Formula  Method  Remark  Result
film of a-Sn₀.₈Sr₀.₂O₁.₃₁N₀.₃₃ on 4H-SiC  ML-r2SCAN with hybrid band edges  a learned potential made the glass; this method failed a lab check  ΔE_c (Sn₀.₈Sr₀.₂O₁.₃₁N₀.₃₃ relative to 4H-SiC) -1.59 eV
amorphous Mg0.8Hf0.2O0.87N0.22 on GaN  ML-r2SCAN with hybrid band edges  a learned potential made the glass; this method failed a lab check  ΔE_c (Mg₀.₈Hf₀.₂O₀.₈₇N₀.₂₂ relative to GaN) 0.78 eV
film of a-P₀.₆Ti₀.₄O₂ on Si  ML-r2SCAN with hybrid band edges  a learned potential made the glass; this method failed a lab check  ΔE_c (P₀.₆Ti₀.₄O₂ relative to Si) 1.20 eV
amorphous Nb0.6Dy0.4O2.1 on 4H-SiC  ML-r2SCAN with hybrid band edges  a learned potential made the glass; this method failed a lab check; 4f levels left out  ΔE_c (Nb₀.₆Dy₀.₄O₂.₁ relative to 4H-SiC) -0.26 eV
film of a-Si₀.₉Ho₀.₁O₁.₉₅ on monolayer WS₂  ML-r2SCAN with hybrid band edges  a learned potential made the glass; this method failed a lab check; 4f levels left out  ΔE_c (Si₀.₉Ho₀.₁O₁.₉₅ relative to WS₂) 2.56 eV
amorphous Ge0.8Sm0.2O1.9 on GaN  ML-r2SCAN with hybrid band edges  a learned potential made the glass; this method failed a lab check; 4f levels left out  ΔE_c (Ge₀.₈Sm₀.₂O₁.₉ relative to GaN) 1.14 eV
film of a-Al₀.₈Sr₀.₂O₁.₀₂N₀.₂₅ on SiGe  ML-r2SCAN with hybrid band edges  a learned potential made the glass; this method failed a lab check  ΔE_c (Al₀.₈Sr₀.₂O₁.₀₂N₀.₂₅ relative to SiGe) 1.82 eV
amorphous Ti0.6Zn0.4O1.6 on 4H-SiC  ML-r2SCAN with hybrid band edges  a learned potential made the glass; this method failed a lab check  ΔE_c (Ti₀.₆Zn₀.₄O₁.₆ relative to 4H-SiC) -0.18 eV
film of a-Hf₀.₇Mg₀.₃O₁.₄₅Ga₀.₃₆ on 4H-SiC  ML-r2SCAN with hybrid band edges  a learned potential made the glass; this method failed a lab check  ΔE_c (Hf₀.₇Mg₀.₃O₁.₄₅Ga₀.₃₆ relative to 4H-SiC) 0.25 eV
film of a-B₀.₉Nb₀.₁O₁.₆ on Ge  ML-r2SCAN with hybrid band edges  a learned potential made the glass; this method failed a lab check  ΔE_c (B₀.₉Nb₀.₁O₁.₆ relative to Ge) 2.99 eV
film of a-Al₀.₉Dy₀.₁O₁.₅ on 4H-SiC  ML-r2SCAN with hybrid band edges  a learned potential made the glass; this method failed a lab check; 4f levels left out  ΔE_c (Al₀.₉Dy₀.₁O₁.₅ relative to 4H-SiC) 0.95 eV
film of a-Pt₀.₈Ta₀.₂O₂.₁ on GaN  ML-r2SCAN with hybrid band edges  a learned potential made the glass; this method failed a lab check  ΔE_c (Pt₀.₈Ta₀.₂O₂.₁ relative to GaN) 0.85 eV
film of a-P₀.₆Ta₀.₄O₂.₅ on Si  ML-r2SCAN with hybrid band edges  a learned potential made the glass; this method failed a lab check  ΔE_c (P₀.₆Ta₀.₄O₂.₅ relative to Si) 1.52 eV
film of a-Si₀.₈La₀.₂O₁.₉ on InAlAs₂  ML-r2SCAN with hybrid band edges  a learned potential made the glass; this method failed a lab check  ΔE_c (Si₀.₈La₀.₂O₁.₉ relative to InAlAs₂) 3.00 eV
film of a-Po₀.₆Si₀.₄O₂ on Si  ML-r2SCAN with hybrid band edges  a learned potential made the glass; this method failed a lab check  ΔE_c (Po₀.₆Si₀.₄O₂ relative to Si) 0.71 eV
film of a-Sc₂Sr₂O₅ on 4H-SiC  ML-r2SCAN with hybrid band edges  a learned potential made the glass; this method failed a lab check  ΔE_c (Sc₂Sr₂O₅ relative to 4H-SiC) 0.14 eV
amorphous Zr0.9Hf0.1O2 on 4H-SiC  ML-r2SCAN with hybrid band edges  a learned potential made the glass; this method failed a lab check  ΔE_c (Zr₀.₉Hf₀.₁O₂ relative to 4H-SiC) 0.34 eV
film of a-Ta₀.₆Ga₀.₄O₂.₁ on 3C-SiC  ML-r2SCAN with hybrid band edges  a learned potential made the glass; this method failed a lab check  ΔE_c (Ta₀.₆Ga₀.₄O₂.₁ relative to 3C-SiC) 1.48 eV
film of a-P₂O₅ on monolayer WS₂  ML-r2SCAN with hybrid band edges  a learned potential made the glass; this method failed a lab check  ΔE_c (P₂O₅ relative to WS₂) 2.28 eV
film of a-Hf₀.₇Sc₀.₃O₁.₈₅ on monolayer MoSe₂  ML-r2SCAN with hybrid band edges  a learned potential made the glass; this method failed a lab check  ΔE_c (Hf₀.₇Sc₀.₃O₁.₈₅ relative to MoSe₂) 2.07 eV
film of a-Y₀.₇Hf₀.₃ON₀.₄₃ on 3C-SiC  ML-r2SCAN with hybrid band edges  a learned potential made the glass; this method failed a lab check  ΔE_c (Y₀.₇Hf₀.₃O₁N₀.₄₃ relative to 3C-SiC) 1.96 eV
amorphous Y0.7Hf0.3O1.65 on Ge7Sn  ML-r2SCAN with hybrid band edges  a learned potential made the glass; this method failed a lab check  ΔE_c (Y₀.₇Hf₀.₃O₁.₆₅ relative to Ge₇Sn) 3.07 eV
film of a-Ta₀.₈Sc₀.₂S₂.₃ on monolayer MoS₂  ML-r2SCAN with hybrid band edges  a learned potential made the glass; this method failed a lab check  ΔE_c (Ta₀.₈Sc₀.₂S₂.₃ relative to MoS₂) 0.88 eV
film of a-Y₀.₆Nd₀.₄O₁.₅ on 4H-SiC  ML-r2SCAN with hybrid band edges  a learned potential made the glass; this method failed a lab check; 4f levels left out  ΔE_c (Y₀.₆Nd₀.₄O₁.₅ relative to 4H-SiC) -0.15 eV